ML-r2SCAN+rVV10 with HSE06 band edges gives NiAl(110) on La-ended La2SiO5(010) (X1 oxyorthosilicate structure) a ΦBn of 2.2 eV.
ML-r2SCAN+rVV10 predicts that K2Se2 (space group P-62m, hexagonal) has a predicted band gap Eg of 1.0 eV.
ML-HSE06 gives Ca2NiN2 (space group C2/m, monoclinic) a predicted band gap Eg of 1.6 eV.
ML-r2SCAN predicts that BaPt6Hf12 (space group R-3m, rhombohedral) has a ħω_p of 2.1 eV.
ML-r2SCAN+rVV10 gives cubic GaN(100) covered by YTaO4(001) (remark: this method failed a lab check) a W_sep of 3.3 J m-2.
ML-r2SCAN+rVV10 with HSE06 band edges gives LuS(100) deposited on BaO(100) (remark: this method failed a lab check) a ΦBn of -0.2 eV.
ML-r2SCAN+rVV10 predicts that a Ga5P3Te3(100) slab (space group Pc, monoclinic) has an ionization potential of 5.2 eV.
ML-r2SCAN predicts that Ca solute in Ir at 700 K has a segregation free energy at grain boundaries (ΔF_seg) of -1.5 eV.